crystal; space group; method; result
CaZnO2; Pnma; ML-DFT-r2SCAN; mean linear thermal expansion at 300 K 12.7 ppm/K
Ni₃Ga; P6₃/mmc; ML-r²SCAN, quasi-harmonic to first order; mean linear thermal expansion at 300 K by r2SCAN 12.1 10⁻⁶/K
Sm₃NiAlO₇; P6₃; ML-r²SCAN, quasi-harmonic to first order; mean linear thermal expansion at 300 K by r2SCAN 8.8 10⁻⁶/K
SnTe2; P-3m1; ML-r²SCAN+rVV10; mean linear thermal expansion at 300 K 14.4 ppm/K
BaCa₈HgTe₁₀; P2/m; ML-r²SCAN+rVV10, quasi-harmonic to first order; mean linear thermal expansion at 300 K by r2SCAN 14.7 10⁻⁶/K
Zr₂MnCo₄Si₅; Pmn2₁; ML-r²SCAN, quasi-harmonic to first order; mean linear thermal expansion at 300 K by r2SCAN 8.5 10⁻⁶/K
NH₄OCN; P4/nmm; ML-r²SCAN, quasi-harmonic to first order; mean linear thermal expansion at 300 K by r2SCAN 23.1 10⁻⁶/K
Pd₇Ga₂O₁₀; P2/m; ML-DFT-r2SCAN; mean linear thermal expansion at 300 K 5.7 ppm/K
Ta₃Hf₃C; Fd-3m; ML-r²SCAN, quasi-harmonic to first order; mean linear thermal expansion at 300 K by r2SCAN 5.7 10⁻⁶/K
CsKGeSe₃; C2/m; ML-r²SCAN+rVV10; mean linear thermal expansion at 300 K 28.0 ppm/K
Cd₃ZnS₄; I-42m; ML-r²SCAN, quasi-harmonic to first order; mean linear thermal expansion at 300 K by r2SCAN 5.2 10⁻⁶/K
Sr₂Ag₃; Cmcm; ML-DFT-r2SCAN; mean linear thermal expansion at 300 K 19.6 ppm/K
LaUS2; P4/nmm; ML-r²SCAN, quasi-harmonic to first order; mean linear thermal expansion at 300 K by r2SCAN 9.7 10⁻⁶/K
NdFe₁₀Si₂; Immm; ML-r²SCAN, quasi-harmonic to first order; mean linear thermal expansion at 300 K by r2SCAN 11.0 10⁻⁶/K
Hf₃In₂W₄O₁₆; P2/m; ML-r²SCAN+U; mean linear thermal expansion at 300 K 5.5 ppm/K
ScSbN; I4/mmm; ML-DFT-r2SCAN; mean linear thermal expansion at 300 K 13.3 ppm/K
CaZrN2; I41/amd; ML-r²SCAN, quasi-harmonic to first order; mean linear thermal expansion at 300 K by r2SCAN 10.8 10⁻⁶/K
Ba₇Zr(BiSe₃)₆; R-3; ML-DFT-r2SCAN; mean linear thermal expansion at 300 K 15.2 ppm/K
Sn₂Ge₃Si₁₄; C222₁; ML-r²SCAN, quasi-harmonic to first order; mean linear thermal expansion at 300 K by r2SCAN 4.1 10⁻⁶/K
Y₁₅CoIr₆Au; C2/c; ML-DFT-r2SCAN; mean linear thermal expansion at 300 K 9.8 ppm/K
RhTiO₂N; Cc; ML-r²SCAN, quasi-harmonic to first order; mean linear thermal expansion at 300 K by r2SCAN 5.2 10⁻⁶/K
zinc metastannate; R3c; ML-DFT-r2SCAN; mean linear thermal expansion at 300 K 7.3 ppm/K
Ti₃ZnAu; P-3m1; ML-DFT-r2SCAN; mean linear thermal expansion at 300 K 10.7 ppm/K
Rb₂AgCl₂F₂; I4mm; ML-r²SCAN, quasi-harmonic to first order; mean linear thermal expansion at 300 K by r2SCAN 29.1 10⁻⁶/K